# Machine-learning estimates (not calculations)

Formula & Symmetry & Functional & ε″ (interband, 0.75 eV) \\
\hline
Hf4Mn4PdRu & P-3m1 & ML-r2SCAN & 52 \\
Zr$_4$WAsN$_2$ & P$\bar{6}$m2 & ML-r2SCAN & 40.9 \\
In2Ni2Pd & R-3m & ML-r²SCAN+rVV10 & 28.1 \\
Tb$_2$InNi$_{12}$Ir$_{11}$ & I4/mmm & ML-r2SCAN & 87 \\
Mo3MnAl2C2 & P3m1 & ML-r2SCAN & 34.8 \\
CaRh$_2$Zn$_3$ & Cmcm & ML-r2SCAN & 44.6 \\
Ta$_3$Ga$_9$Ge & P6$_3$/mmc & ML-r2SCAN & 54 \\
Ca$_2$La$_4$CdTe$_5$ & P4/mbm & ML-r²SCAN+rVV10 & 19.5 \\